Learned estimates of DFT results (not first-principles results).

Q: What does ML-r2SCAN+rVV10 shifted to the HSE06 gap give for AgAlSTe (space group I2₁2₁2₁, no. 24)?
A: The index of refraction for c-polarized light (589 nm) is 2.7.

Q: What does ML-r2SCAN shifted to the HSE06 gap give for B₃O₉RbSr₄ (space group Ama2, no. 40)?
A: The index of refraction for c-polarized light (589 nm) is 1.7.

Task: estimate the ML-r2SCAN+rVV10 shifted to the HSE06 gap result for BeHgSeTe (space group I2₁2₁2₁, no. 24).
Answer: index of refraction for c-polarized light (589 nm) 3.3

Q: What does ML-r2SCAN+rVV10 shifted to the HSE06 gap give for Br₁₃Cd₃Na₇ (space group I4/mcm, no. 140)?
A: The index of refraction for c-polarized light (589 nm) is 1.8.

Q: What does ML-r2SCAN+rVV10 shifted to the HSE06 gap give for Al₂GaSbTe₄ (space group I4̄2m, no. 121)?
A: The index of refraction for c-polarized light (589 nm) is 3.7.

Q: What does ML-r2SCAN+rVV10 shifted to the HSE06 gap give for BiRb (space group P2₁2₁2₁, no. 19)?
A: The index of refraction for c-polarized light (589 nm) is 3.0.

Task: estimate the ML-r2SCAN+rVV10 shifted to the HSE06 gap result for Li3YbCl6 (space group R3).
Answer: index of refraction for c-polarized light (589 nm) 1.7

Q: What does ML-r2SCAN shifted to the HSE06 gap give for CsP₃Rb₃SbSi₂ (space group P1, no. 1)?
A: The index of refraction for c-polarized light (589 nm) is 2.8.

Task: estimate the ML-r2SCAN shifted to the HSE06 gap result for AgAsO₅Zn (space group Pnnm, no. 58).
Answer: index of refraction for c-polarized light (589 nm) 2.5

Q: What does ML-r2SCAN shifted to the HSE06 gap give for AsO₈TlV₂ (space group Pnma, no. 62)?
A: The index of refraction for c-polarized light (589 nm) is 2.1.

Task: estimate the ML-r2SCAN+U shifted to the HSE06 gap result for MnCrVO6 (space group P-421m).
Answer: index of refraction for c-polarized light (589 nm) 3.5

Task: estimate the ML-r2SCAN+rVV10 shifted to the HSE06 gap result for CsKThCl6 (space group Ama2).
Answer: index of refraction for c-polarized light (589 nm) 1.7